CuSbTeSe (space group Cc) was studied in ML-r²SCAN, where its maximum effective transverse piezoelectric coefficient e31,f equals 0.41 C/m². Mg2RuO4 (space group P4122) was studied in ML-r2SCAN and PBEsol+U, where its maximum effective transverse piezoelectric coefficient e31,f equals 0.0261 C/m².